Estimates, from a fitted model

# ML-estimated band gap [eV]; ML-estimated average atomic volume [Å³/atom]
MgOSSr, 4.21 18.4
Ce0.9La0.1Br3 (P63/m), 3.82 31
KAl₀.₀₉Te₁.₉₁O₆, 1.70 14.6
In₂SeTe₂, 1.12 34
molybdenum tungsten sulfide Mo₀.₀₅W₀.₉₅S₂, 2.08 17.7
calcium lanthanum hydride CaLa₂H₈, 2.53 12.0
Sr2FeTe2AsO10, 2.74 14.8
Rb₀.₁₆Tl₁.₈₄In₂SeS₃, 2.22 27
TeBS₉P₃ (P6₃), 2.40 24
ytterbium zinc sulfide Yb₂ZnS₄, 2.57 23
terbium silver oxide TbAgO₂, 3.43 16.7
C₂H₂N₃CrF₅, 3.40 12.2
AsGdO10PbV2, 2.82 13.8
Cd₃Cu₂(BrO₂)₂, 1.75 16.6
GaSb₀.₁₆As₀.₈₄, 1.01 24
CsSiHO₃, 6.81 15.9
Sn0.9Y0.1O2, 4.09 12.0
Ag2HgSeI2, 2.08 32
rubidium zirconium bromide Rb₂ZrBr₆, 3.41 34
Ti₀.₉₉Te₀.₀₁O₂, 3.17 10.7
SrAlSi₄O₁₀, 7.55 13.5
silver oxide Ag₂O₅, 1.45 12.6
calcium tungsten molybdenum oxide CaW₀.₉₆Mo₀.₀₄O₄, 4.65 13.0
RbCe3MnAs2O13, 2.43 15.0